{"formula": "Mn₂Ca₄SbF₁₆", "sg": "Cmc2₁, #36", "case": "at 300 K", "xc": "ML-r2SCAN+U", "C_v-weighted anharmonic phonon linewidth as % of frequency": 6.42}
{"formula": "Cu₃FeGe₄S₂O₆", "sg": "P2₁/c, #14", "case": "at 300 K", "xc": "ML-r2SCAN+U", "C_v-weighted anharmonic phonon linewidth as % of frequency": 5.76}
{"formula": "Li2ZnO2", "sg": "P63/mmc", "case": "at 300 K", "xc": "ML-r2SCAN+rVV10", "C_v-weighted anharmonic phonon linewidth as % of frequency": 2.02}
{"formula": "zinc diphosphide", "sg": "P2₁/c, #14", "case": "at 300 K", "xc": "ML-DFT-r2SCAN", "C_v-weighted anharmonic phonon linewidth as % of frequency": 0.82}
{"formula": "silver scandium telluride (AgSc₅Te₈)", "sg": "F4̄3m, #216", "case": "at 300 K", "xc": "ML-r2SCAN+rVV10", "C_v-weighted anharmonic phonon linewidth as % of frequency": 2.00}
{"formula": "cesium rubidium chloride (Cs₃Rb₄Cl₉)", "sg": "C2, #5", "case": "at 300 K", "xc": "ML-r2SCAN+rVV10", "C_v-weighted anharmonic phonon linewidth as % of frequency": 7.57}
{"formula": "potassium copper arsenide (K₂CuAs)", "sg": "P3₂, #145", "case": "at 300 K", "xc": "ML-DFT-r2SCAN", "C_v-weighted anharmonic phonon linewidth as % of frequency": 3.73}
{"formula": "hafnium tin oxide (HfSn₃O₈)", "sg": "Cmmm, #65", "case": "at 300 K", "xc": "ML-DFT-r2SCAN", "C_v-weighted anharmonic phonon linewidth as % of frequency": 0.88}
{"formula": "Ca4As2Te", "sg": "Fd-3m", "case": "at 300 K", "xc": "ML-r2SCAN+rVV10", "C_v-weighted anharmonic phonon linewidth as % of frequency": 1.42}
{"formula": "BaPb3GeN4", "sg": "Cm", "case": "at 300 K", "xc": "ML-DFT-r2SCAN", "C_v-weighted anharmonic phonon linewidth as % of frequency": 3.08}
{"formula": "niobium pentoxide", "sg": "C2/c, #15", "case": "at 300 K", "xc": "ML-DFT-r2SCAN", "C_v-weighted anharmonic phonon linewidth as % of frequency": 1.99}
{"formula": "potassium tungsten sulfide (K₂WS₄)", "sg": "Pnma, #62", "case": "at 300 K", "xc": "ML-r2SCAN+rVV10", "C_v-weighted anharmonic phonon linewidth as % of frequency": 7.49}
{"formula": "aluminum copper tin oxide (Al₄CuSnO₉)", "sg": "P2/c, #13", "case": "at 300 K", "xc": "ML-DFT-r2SCAN", "C_v-weighted anharmonic phonon linewidth as % of frequency": 1.20}
{"formula": "Ge₅Se₇", "sg": "P3̄, #147", "case": "at 300 K", "xc": "ML-r2SCAN+rVV10", "C_v-weighted anharmonic phonon linewidth as % of frequency": 1.72}
{"formula": "calcium manganese oxide (CaMn₂O₄)", "sg": "P2₁/m, #11", "case": "at 300 K", "xc": "ML-r2SCAN+U", "C_v-weighted anharmonic phonon linewidth as % of frequency": 2.05}
{"formula": "PbSb₂Te₄", "sg": "R3̄m, #166", "case": "at 300 K", "xc": "ML-r2SCAN+rVV10", "C_v-weighted anharmonic phonon linewidth as % of frequency": 3.91}
{"formula": "bismuth gallium oxide (BiGa₃O₆)", "sg": "P2₁/c, #14", "case": "at 300 K", "xc": "ML-DFT-r2SCAN", "C_v-weighted anharmonic phonon linewidth as % of frequency": 3.33}
{"formula": "lutetium aluminum oxide (Lu₃AlO₆)", "sg": "R3̄, #148", "case": "at 300 K", "xc": "ML-DFT-r2SCAN", "C_v-weighted anharmonic phonon linewidth as % of frequency": 1.45}
{"formula": "GaSiSe₃", "sg": "P3̄1m, #162", "case": "at 300 K", "xc": "ML-r2SCAN+rVV10", "C_v-weighted anharmonic phonon linewidth as % of frequency": 3.80}
{"formula": "BiB3O6", "sg": "Pca21", "case": "at 300 K", "xc": "ML-DFT-r2SCAN", "C_v-weighted anharmonic phonon linewidth as % of frequency": 1.17}
{"formula": "sodium lead scandium oxide (NaPb₅ScO₁₂)", "sg": "P2₁/m, #11", "case": "at 300 K", "xc": "ML-r2SCAN+rVV10", "C_v-weighted anharmonic phonon linewidth as % of frequency": 3.43}
{"formula": "Ca₃ScO₃P", "sg": "P6₃/mmc, #194", "case": "at 300 K", "xc": "ML-DFT-r2SCAN", "C_v-weighted anharmonic phonon linewidth as % of frequency": 2.78}
{"formula": "Ca2CoCrO5", "sg": "Pnma", "case": "at 300 K", "xc": "ML-r2SCAN+U", "C_v-weighted anharmonic phonon linewidth as % of frequency": 2.42}
{"formula": "YFeBiO4F", "sg": "Fmm2", "case": "at 300 K", "xc": "ML-DFT-r2SCAN", "C_v-weighted anharmonic phonon linewidth as % of frequency": 3.91}
{"formula": "potassium zinc vanadium oxide (KZn₄VO₇)", "sg": "P6₃mc, #186", "case": "at 300 K", "xc": "ML-DFT-r2SCAN", "C_v-weighted anharmonic phonon linewidth as % of frequency": 4.09}
{"formula": "K₂Rb₂SeO₅", "sg": "P4₂/mnm, #136", "case": "at 300 K", "xc": "ML-DFT-r2SCAN", "C_v-weighted anharmonic phonon linewidth as % of frequency": 6.23}
{"formula": "Mg₁₀NaSb₆P", "sg": "P2₁, #4", "case": "at 300 K", "xc": "ML-DFT-r2SCAN", "C_v-weighted anharmonic phonon linewidth as % of frequency": 4.78}
{"formula": "calcium zinc oxide (CaZnO₂)", "sg": "P4̄m2, #115", "case": "at 300 K", "xc": "ML-DFT-r2SCAN", "C_v-weighted anharmonic phonon linewidth as % of frequency": 1.79}
{"formula": "strontium copper oxide (SrCu₃O₄)", "sg": "Pm3̄n, #223", "case": "at 300 K", "xc": "ML-DFT-r2SCAN", "C_v-weighted anharmonic phonon linewidth as % of frequency": 1.38}
{"formula": "Ge₂MnCoO₅", "sg": "C2/c, #15", "case": "at 300 K", "xc": "ML-r2SCAN+U", "C_v-weighted anharmonic phonon linewidth as % of frequency": 2.39}
{"formula": "Ag2O3", "sg": "R-3c", "case": "at 300 K", "xc": "ML-DFT-r2SCAN", "C_v-weighted anharmonic phonon linewidth as % of frequency": 1.24}